Estimated by a model fitted to DFT

Q: What does ML-predicted r2SCAN+rVV10 give for cubic NdB6(111) on hexagonal Co(0001)?
A: The work of separation is 2.97 J/m².

Q: What does ML-predicted r2SCAN+rVV10 give for rock-salt NbN(100) on hexagonal InN(10-10) (remark: this method failed a lab check: work of separation)?
A: The work of separation is 1.82 J/m².

Q: What does ML-predicted r2SCAN+rVV10 give for P-6m2 MoC(10-10) on I41/amd Sn(100)?
A: The work of separation is 1.95 J/m².

Task: estimate the ML-predicted r2SCAN+rVV10 result for P63/mcm Y5Ge3(10-10) on P-3m1 SrMg2Sb2(0001) (remark: this method failed a lab check: work of separation).
Answer: work of separation 1.6 J/m²